NaZn(HSO₄)(SO₄)·2H₂O in P1 / ML-DFT-HSE06 / predicted band gap: 6.99 eV
NpOTe in P4/nmm / ML-DFT-HSE06 / predicted band gap: 0.18 eV
InPtFeO₅ in P-1 / ML-DFT-HSE06 / predicted band gap: 2.72 eV
Cs8K4Na4SiTe7 in Ibam / ML-DFT-HSE06 / predicted band gap: 1.12 eV
PtI₂Cl₂ in Cmmm / ML-G0W0 with spin-orbit coupling / predicted band gap: 1.10 eV
TlBiP2S6 in P21 / ML-DFT-HSE06 / predicted band gap: 2.62 eV
Bi₂Au₃Sb₂ in P-3m1 / ML-DFT-HSE06 / predicted band gap: 0.00 eV
BaLa2Nb2WO12 in C2/c / ML-DFT-HSE06 / predicted band gap: 5.35 eV
Be2SeS in R3m / ML-DFT-HSE06 / predicted band gap: 3.55 eV
WBi₇As₈Se₂₄ in P1 / ML-DFT-HSE06 / predicted band gap: 0.88 eV
NiTi₂Ge₂ in C2/m / ML-DFT-HSE06 / predicted band gap: 0.00 eV
Ce₂CaCs₂Se₆ in C2/m / ML-DFT-HSE06 / predicted band gap: 2.06 eV
Cd3HgTe2Se2 in P21/m / ML-GW (G₀W₀@r2SCAN) / predicted band gap: 1.09 eV
Pa₂RaO₆ in C2/m / ML-DD-r2SCANH with spin-orbit coupling / predicted band gap: 5.69 eV
InAsO4 in Cmcm / ML-DFT-HSE06 / predicted band gap: 3.58 eV
Mo₅RbO₈ in P4/m / ML-DFT-HSE06 / predicted band gap: 0.33 eV